# Values estimated by a neural network for real and hypothetical materials

ML-HSE06 run on Ca2Mo3O8 (P63mc), (10-10) surface plane, from the bulk band edges finished: ionization potential = 5.46 eV
ML-r2SCAN run on Na4HfInF15 (Pm), (011) surface plane, from the bulk band edges finished: ionization potential = 9.31 eV